Task: estimate the ML-r2SCAN meta-GGA result for a neutral vacant niobium site (Va_Nb) in SrNb4O6 (P4/mmm) (niobium chemical potential at its upper limit).
Answer: E_f 1.67 eV

Q: What does an ML model of the study of a defect (r2SCAN, against HSE06's band edges, with one trapped carrier's self-interaction removed) give for a palladium atom occupying a magnesium lattice site (Pd_Mg) in ordered MgSe0.5S0.5 (P6_3/mmc) (remark: further charges may be stable)?
A: The defect formation energy at mid-gap under the most favorable growth conditions is 0.96 eV.

Task: estimate the ML-HSE06 hybrid DFT result for La10Be5Ag2Te4Se17 (P1).
Answer: predicted band-gap energy 2.01 eV

Q: What does ML-G0W0 with spin-orbit coupling give for Ra2InSbO6 (Fm-3m)?
A: The predicted band-gap energy is 2.53 eV.

Task: estimate the ML-r2SCAN+rVV10 result for a CsNbB2O6(112) slab (Pmn2_1).
Answer: surface energy γ 0.77 J m⁻²

Task: estimate the ML-r2SCAN meta-GGA result for a neutral vacant oxygen site (Va_O) in MgGaNb4O8 (F-43m) (oxygen chemical potential at its upper limit).
Answer: E_f 4.98 eV

Task: estimate the ML-r2SCAN+rVV10 with HSE06 band edges result for AlGaN2(100) [wurtzite (11-20)]/La2Zr2O7(110).
Answer: VBO (AlGaN2 relative to La2Zr2O7) 1.11 eV

Task: estimate the ML-HSE06 hybrid DFT result for ZrV4S8 (P6_3/mmc).
Answer: ε_inf 13.1